# Surrogate-model predictions

Formula	Symmetry	Case	Theory	Remark	Result
Na2AlFeI4Br4	Pna21	-	ML-r²SCAN+rVV10 and r²SCAN	-	wavenumber of the most intense infrared band 369 cm^-1
NaCaSnTaO6	P42/mmc	-	ML-hybrid DFT (HSE06)	-	estimated E<sub>g</sub>^dir 5.11 eV
Ba<sub>2</sub>Ca<sub>4</sub>InSn<sub>3</sub>	P-4m2	-	ML-DFT (r2SCAN)	-	633 nm reflectance 42.9 %
BiAlO<sub>3</sub>(11-20) [R3c] with an YH<sub>2</sub>(111) [Fm-3m] overlayer	-	-	ML-r²SCAN+rVV10 with HSE06 band edges	this method failed a lab check	Schottky barrier Φ<sub>p</sub> 3.29 eV
Li<sub>4</sub>TaNb<sub>3</sub>O<sub>12</sub>	R3	nitrogen at the oxygen position	ML-r²SCAN, against HSE06's band edges	-	min(E<sub>T</sub> − E<sub>V</sub>, E<sub>C</sub> − E<sub>T</sub>) for the deepest defect level 2.22 eV
Al<sub>2</sub>Zn<sub>6</sub>GaBO<sub>12</sub>	R3m	evaluated at temperature T = 300 K	ML-DFT (r2SCAN)	-	ρc_v 2.81 MJ/(m³ K)
ZnGeN<sub>2</sub>(010) [Pna2<sub>1</sub>] deposited on Ba<sub>3</sub>P<sub>2</sub>O<sub>8</sub>(0001) [R-3m]	-	-	ML-r²SCAN+rVV10 with HSE06 band edges	-	conduction band lineup (ZnGeN<sub>2</sub> measured from Ba<sub>3</sub>P<sub>2</sub>O<sub>8</sub>) -2.87 eV
Sr<sub>2</sub>AlRuO<sub>6</sub>	R-3m	-	ML-DFT (r2SCAN)	-	estimated volume deformation potential of the band gap a<sub>V</sub> 1.13 eV